Neural-network predictions for real and hypothetical materials (not calculations):

ML-r2SCAN predicts that Li3SnO4 [P4/nmm] has a shear modulus of 47.8 GPa.

ML-r2SCAN gives the (10-11) PdP2O6 surface [P-31m] an E_surf of 0.89 J m⁻².